compound; space group; method; modulus of elasticity in shear [GPa]
Y6HfIn7Pd; R-3m; ML-DFT (r2SCAN); 34.8
Ba2Al7Ge; P4mm; ML-DFT (r2SCAN); 37.4
Rb2Li2HgZnSe4; P-4m2; ML-DFT (r2SCAN); 17.1
Y₃N₅; Fdd2; ML-DFT (PBEsol); 67
WNi₂Pt₆; C2/m; ML-DFT (r2SCAN); 98
Ti13Bi3; Amm2; ML-DFT (r2SCAN); 44.6
ZrCoIn; P6̄2m; ML-DFT (r2SCAN); 58
Pr₂RhPt₃; R3̄m; ML-DFT (r2SCAN); 61